Crystal, Symmetry, Case, Method, Remark, Result
PdPt3, Pmmm, -, ML-HSE, -, predicted energy band gap 0.00 eV
a-Al0.95Ba0.05O0.85N0.42, -, -, ML-r2SCAN+rVV10, a learned potential made the glass, formation energy per atom -2.55 eV atom⁻¹
α-MoB-type MoB (112)–Na (110) interface, -, -, ML-r2SCAN+rVV10, this method failed a lab check, ideal work of separation 1.43 J/m^2
Ag4Pt5, I4/mmm, (301) surface, an ML model of the study of adsorption in HSE06 (starting from r2SCAN's structures), -, adsorption energy E_ads of CO calculated with the HSE06 hybrid functional -1.93 eV
"orthorhombic InS (010) covered by fcc Ni (111), coincidence cell 2", -, -, ML-r2SCAN+rVV10 with HSE06 band edges, this method failed a lab check, ΦBn 0.71 eV
ReCoB, Pnma, "neutral Co vacancy, Co-rich", ML-r²SCAN, -, E_f 1.58 eV
TaNi4Be, R3m, -, ML-r²SCAN, -, bulk modulus B 229 GPa
Ce2Cu5Sn, Cmcm, -, ML-r²SCAN, -, predicted energy band gap 0.00 eV
Lu5Y3O12, I212121, -, ML-r2SCANh, -, static k value 12.2
HgW2Se2S2, P-3m1, Se vacancy, ML-HSE, further charges may be stable, trap level Et − Ev (+/0) 0.27 eV
ruthenium (Ru), P6_3/mmc, dilute-limit Mn incorporation, ML-r²SCAN, -, solution energy E_sol (elemental solute reference) 0.14 eV
(001)-oriented Li2CdSiO4 surface, I-42m, -, ML-r²SCAN, -, VBM depth below vacuum 5.41 eV
(100)-oriented BaCuGe surface, Pnma, -, ML-r²SCAN, -, electron work function 1.92 eV
HfGeS3, R3c, S on Hf's site, ML-DD-RSH-CAM, further charges may be stable, trap level Et − Ev (0/-) 0.72 eV
a-Al2O3-La2O3-Ta2O5 (molar ratio 65:28:7), -, -, ML-r²SCAN, a learned potential made the glass, predicted bandgap with tail states 4.16 eV
K3Sb, I422, -, ML-r²SCAN, without LO-TO splitting, ω_max(Γ) 127 cm-1
GeWSiN4, R3m, for T = 300 K, ML-r²SCAN, -, lattice thermal conductivity without isotope scattering 160 W m⁻¹ K⁻¹
monazite samarium phosphate, -, -, ML-r²SCAN, -, mh* 4.6 mₑ
ordered CsLiPSe3, C2/m, -, ML-r²SCAN, -, electron effective mass 0.55 mₑ
silicon carbide (SiC), P6_3mc, W atom occupying a Si lattice site, "an ML model of the study of a defect (r2SCAN, against HSE06's band edges)", further charges may be stable, "formation energy of the defect with the Fermi level at mid-gap, under growth conditions that favour it 4.13 eV"
"interface between AuCu and Si (001), with interfacial W", -, -, ML-r2SCAN with HSE06 band edges, this method failed a lab check, ΦBn 0.56 eV
amorphous As96Mg4 oxide, -, -, ML-r²SCAN, a learned potential made the glass, predicted bandgap with tail states 3.16 eV
BeGa2SiGeO8, P-1, -, ML-HSE, -, predicted energy band gap 5.28 eV
Rb3AgO, P6_3/mmc, -, ML-r²SCAN, -, formation enthalpy -0.60 eV atom⁻¹
film of hexagonal GaN (11-20) on tetragonal CuGaSe2 (103), -, -, ML-r2SCAN+rVV10 with HSE06 band edges, -, valence band offset of GaN with respect to CuGaSe2 -1.21 eV
amorphous Mo76La15B6Zr3 oxynitride with 11% N, -, -, ML-r2SCAN+rVV10, a learned potential made the glass, Young's modulus E 61 GPa
(101)-oriented Cu6NiAl3 surface, P2_1/m, -, an ML model of the study of adsorption in HSE06+D4 (starting from r2SCAN's structures), -, HSE06+D4 adsorption energy of oxygen -0.44 eV
Cu5Ag2Ir9Se3, P4/nmm, -, ML-r²SCAN, -, modulus of rigidity (G) 55 GPa
Sn2Ni2O7, Imma, at 300 K, ML-r2SCAN+U, -, lattice thermal conductivity without isotope scattering 5.0 W m⁻¹ K⁻¹
In2AlH9, I41/amd, -, ML-r²SCAN, -, static k value 10.0
TlNbI4Br2, P1, -, ML-HSE, -, predicted energy band gap 1.33 eV
CaNi2(AsO4)2, R-3, -, ML-PBEsol+U, without LO-TO splitting, ω_max(Γ) 883 cm-1